Surrogate-model predictions

Formula, Functional, Remark, Work of separation W_sep [J m⁻²]
Y₂GeO₅(10-1) with a TaN(10-10) [P-6m2] overlayer, ML-r²SCAN+rVV10, this method failed a lab check: work of separation, 1.1
SrP(10-10) with an Au(111) overlayer, ML-r²SCAN+rVV10, this method failed a lab check: work of separation, 1.8
Ni₃Se₂(01-12) with a Sc₂C(0001) overlayer, ML-r²SCAN+rVV10, -, 2.3
Pnma Ir2Si(001) on I4/mmm Ba4Sb2O(101), ML-r²SCAN+rVV10, this method failed a lab check: work of separation, 1.6
P63/mmc Ti2AlN(0001) on P-3m1 CaMg2As2(0001), ML-r²SCAN+rVV10, this method failed a lab check: work of separation, 1.9
LiCoO₂(0001) with a Mg(10-11) overlayer, ML-r²SCAN+rVV10, this method failed a lab check: work of separation, 0.4
Cu(001) bonded to Co-terminated CoSi(111) (FeSi type), ML-r²SCAN+rVV10, "this method has passed no lab check, and failed one on pairs that react", 3
SnSe(100) [Pnma] with a BaAg₂(121) overlayer, ML-r²SCAN+rVV10, this method failed a lab check: work of separation, 0.9
Re(0001) bonded to MoB₂(10−14) (rhombohedral MoB₂ type), ML-r²SCAN+rVV10, "this method has passed no lab check, and failed one on pairs that react", 4.4
BaSrTi₂O₆(110) [perovskite (100)] with a BaF₂(111) overlayer, ML-r²SCAN+rVV10, -, 1.1
ferroelectric orthorhombic HfO₂(210) with a TaO₂(101) overlayer, ML-r²SCAN+rVV10, this method failed a lab check: work of separation, 2.3
Pnma SrCaSi(001) on P63/mmc BaAgSb(0001), ML-r²SCAN+rVV10, -, 1.2
RuO₂(110) with a HfW₂(111) overlayer, ML-r²SCAN+rVV10, -, 5
PtTe₂(0001) with a TiAl(101) overlayer, ML-r²SCAN+rVV10, -, 1.4
Pt(001) on MoN(10−10) (δ-MoN structure), ML-r²SCAN+rVV10, "this method has passed no lab check, and failed one on pairs that react", 3.4
Sr₂Sn(100) with a NiSi(001) overlayer, ML-r²SCAN+rVV10, this method failed a lab check: work of separation, 1.7
Ti₃Se₄(10-10) with a CuSe₂(010) overlayer, ML-r²SCAN+rVV10, -, 1.4
I4/mmm WSi2(110) on P-3m1 AgScSe2(10-12), ML-r²SCAN+rVV10, this method failed a lab check: work of separation, 1.6
Pm-3m ScRh3(100) on I-42d MgGeAs2(001), ML-r²SCAN+rVV10, this method failed a lab check: work of separation, 3.3
Pm-3m RuAl(110) on C2/c VS4(11-1), ML-r²SCAN+rVV10, this method failed a lab check: work of separation, 1.9